SrV2As2Ir4Ru4 (space group P4mm) by ML-r²SCAN -> unscreened plasma energy of free electrons 3.10 eV
Mg6Ni6Zn (space group P6/mmm) by ML-r²SCAN -> unscreened plasma energy of free electrons 4.41 eV
CrTa5B4 (space group P4/m) by ML-r²SCAN -> unscreened plasma energy of free electrons 3.98 eV
Ca2YSn2 (space group P4/mbm) by ML-r²SCAN -> unscreened plasma energy of free electrons 2.11 eV